Properties predicted by machine learning for known or invented materials

glassy niobium titanium hafnium oxide (Ti/(Nb+Ti+Hf) = 0.32, Hf/(Nb+Ti+Hf) = 0.28)
functional: ML-r²SCAN with HSE06's shift
remark: a learned potential made the glass; this method failed a lab check
predicted Tauc gap: 4.2 eV

Sc2Se (Pnma, #62), (001) facet
functional: an ML model of the study of adsorption in HSE06+D4 (starting from r²SCAN's structures)
adsorption energy of F by HSE06+D4: -3.3 eV

AlFe4Ni15 (P4/mmm, #123)
functional: ML-DFT (r2SCAN)
formation energy: -0.2 eV per atom

Na6Y5Sc2In3O20 (P2/m), Mg on Y's site
functional: ML-r²SCAN with HSE06 band edges
remark: further charges may be stable
transition level above valence band (0/-1): 1.2 eV

Pt3Co gate electrode on a-HfO2
functional: ML-DFT (r2SCAN)
remark: a learned potential made the glass
unrelaxed work of separation: 1.7 J/m²

glassy magnesium silicon titanium tantalum oxide (Si/(Mg+Si+Ti+Ta) = 0.3, Ti/(Mg+Si+Ti+Ta) = 0.1, Ta/(Mg+Si+Ti+Ta) = 0.06)
functional: an ML model of a learned potential
density: 3.3 g/cm³

YNi2(111)/BaO2H2(001) stack
functional: ML-r²SCAN+rVV10 with HSE06 band edges
remark: this method failed a lab check
electron barrier: 1.2 eV

glassy SiBON (31.6 at.% Si, 2.7 at.% B, 62.4 at.% O and 3.3 at.% N)
functional: ML-r²SCAN+rVV10
remark: a learned potential made the glass
density: 2.2 g/cm³

LaAl0.5Lu0.5O3/Ba0.5Sr0.5HfO3 heterostructure, strained to K0.5Na0.5TaO3 (001)
functional: an ML model of a dielectric-dependent hybrid with spin–orbit coupling
remark: this method failed a lab check
hole barrier from the first layer into the second: 0.7 eV

TlHBrF7 (P-1)
functional: ML-DFT (r2SCAN)
hole mass: 6 m_e

Ta(110) on GeO2(110) (rutile structure)
functional: ML-r²SCAN+rVV10 with HSE06 band edges
electron barrier: 0.5 eV

YSc2N3 (Pmma), interstitial Sc
functional: ML-DD-RSH-CAM
remark: further charges may be stable
transition level above valence band (+1/0): 0.9 eV